| crystal | space group | functional | remark | result |
|---|---|---|---|---|
| BaMnPaN3 | C2/c, monoclinic | ML-r2SCAN | - | estimated VBM–CBM gap 0.67 eV |
| Cs2KZnF6 | Fm-3m | ML-r2SCAN | - | enthalpy of formation -2.65 eV atom⁻¹ |
| trigonal Cs2PtC2 (11-20)/rhombohedral cesium dichloroiodide (01-12) heterointerface | - | ML-r2SCAN+rVV10 with HSE06 band edges | - | Ev(Cs2PtC2) - Ev(CsICl2) 2.34 eV |
| Ba2(NO3)(OH)3 | P-62m, hexagonal | ML-r2SCAN | - | ε_inf 2.73 |
| hexagonal Nb2AlC (0001)/orthorhombic potassium niobate (100) interface, lattice match 2 | - | ML-r2SCAN+rVV10 with HSE06 band edges | this method failed a lab check | n-type Schottky barrier height 0.04 eV |
| tungsten monoboride/6H-SiC (000-1) interface | - | ML-r2SCAN with HSE06 band edges | this method failed a lab check | n-type Schottky barrier height 0.99 eV |
| Ca3Pt2Si4 | C2/m | ML-r2SCAN | - | unscreened plasma frequency 3.69 eV |
| orthorhombic strontium carbonate (101)/sillenite bismuth silicon oxide (100) heterointerface | - | ML-r2SCAN+rVV10 with HSE06 band edges | - | Ev(SrCO3) - Ev(Bi12SiO20) -0.68 eV |